Estimated by a model fitted to DFT

With estimated r²SCAN+rVV10, we obtain for a K2Se(111)/TiO2(101) (P42/mnm) junction an ideal work of separation of 0.35 J m-2.

With estimated r²SCAN+rVV10, we obtain for a Na(100)/hexagonal MoTe2(0001) junction (remark: this method failed a lab check: work of separation) an ideal work of separation of 0.56 J m-2.

With estimated r²SCAN+rVV10, we obtain for a KHoS2(0001)/RuSb2(101) junction an ideal work of separation of 0.34 J m-2.

Calculations on P4/mmm BaNb4O6(001) on Fd-3m MgRh2O4(100) with estimated r²SCAN+rVV10 (remark: this method failed a lab check: work of separation) yield an ideal work of separation of 2.76 J m-2.

Calculations on a Nb3Au(110)/HgCdTe2(112) [zincblende (110)] junction with estimated r²SCAN+rVV10 (remark: this method failed a lab check: work of separation) yield an ideal work of separation of 2.34 J m-2.

Calculations on a MoP2(010)/TmAu(100) junction with estimated r²SCAN+rVV10 yield an ideal work of separation of 3 J m-2.

With estimated r²SCAN+rVV10, we obtain for a TaMoN(001)/ScPt(110) junction an ideal work of separation of 1.81 J m-2.

Calculations on a LaRu2(111)/Ru(10-11) junction with estimated r²SCAN+rVV10 yield an ideal work of separation of 3.61 J m-2.

Calculations on a film of Hf(0001) on PtCoO2(11−20) with estimated r²SCAN+rVV10 (remark: this method has passed no lab check, and failed one on pairs that react) yield an ideal work of separation of 4.8 J m-2.

Calculations on a Ca3SnO(110)/BeS(110) junction with estimated r²SCAN+rVV10 yield an ideal work of separation of 0.58 J m-2.

Calculations on a Ti3InN(110)/Nb3Si2(110) junction with estimated r²SCAN+rVV10 yield an ideal work of separation of 4.3 J m-2.

Calculations on a BaZrO3(100)/TmOI(001) junction with estimated r²SCAN+rVV10 yield an ideal work of separation of 0.37 J m-2.